Estimates, from a fitted model

# ML-estimated atomic volume [Å³ per atom]
Ti6C2S | 13.48
Ba2FeSbO6 | 13.40
PrCaAu (space group P-62m) | 29.1
Hf2AgSb3 | 23.1
VAgP2 | 15.53
BaNiPF | 18.82
VOs3 | 13.86
Tl4Mo5S17 | 24.0
ScSI7 | 41.0
GaSe2Cl4 | 29.3
Sc4Ti3S14 | 20.2
La3Zn10Co29Si4 | 13.10
CrV4Se8 | 19.03
CdMn3N | 12.89
Cu2In2Ge4O13 | 12.49
SmFeWO6 (space group P-3) | 12.36